Zr$_2$NTe (R3m, no. 160) by ML-r2SCAN => elastic constant C$_{12}$ 87 GPa